ML-r²SCAN predicts that tetragonal Ag2Pd4La [I4/mmm] (remark: probably metallic, and in good metals electrons carry most of the heat) has a minimum lattice thermal conductivity of 0.609 W/(m·K).
ML-r2SCAN+U predicts that monoclinic W5Ba5O14 [C2/m] has a minimum lattice thermal conductivity of 1.02 W/(m·K).
ML-r²SCAN predicts that trigonal Tl2Ti3B4 [P-3m1] (remark: probably metallic, and in good metals electrons carry most of the heat) has a minimum lattice thermal conductivity of 1.12 W/(m·K).
ML-r²SCAN gives Ba2InO3Cl [P4/nmm] a minimum lattice thermal conductivity of 0.724 W/(m·K).
ML-r²SCAN gives PdCo2Zn6 [P-62m] (remark: probably metallic, and in good metals electrons carry most of the heat) a minimum lattice thermal conductivity of 0.90 W/(m·K).
ML-r²SCAN predicts that monoclinic ReEuRa2O6 [C2/m] (remark: probably metallic, and in good metals electrons carry most of the heat) has a minimum lattice thermal conductivity of 0.773 W/(m·K).
ML-r²SCAN gives Sc2Ti2Ga8CuNi6 [C2] (remark: probably metallic, and in good metals electrons carry most of the heat) a minimum lattice thermal conductivity of 1.14 W/(m·K).
ML-r²SCAN gives SrNb3N [Cmcm] (remark: probably metallic, and in good metals electrons carry most of the heat) a minimum lattice thermal conductivity of 0.792 W/(m·K).
ML-r²SCAN predicts that monoclinic Y2Ca10Sr20Ba3 [C2/m] (remark: probably metallic, and in good metals electrons carry most of the heat) has a minimum lattice thermal conductivity of 0.255 W/(m·K).
ML-r²SCAN gives MgNiPtSn [I-4m2] (remark: probably metallic, and in good metals electrons carry most of the heat) a minimum lattice thermal conductivity of 0.774 W/(m·K).
ML-r2SCAN+U predicts that MgMo2O4 [Cm] has a minimum lattice thermal conductivity of 1.30 W/(m·K).
ML-r²SCAN predicts that orthorhombic Au2CuMg3 [Pmmm] (remark: probably metallic, and in good metals electrons carry most of the heat) has a minimum lattice thermal conductivity of 0.664 W/(m·K).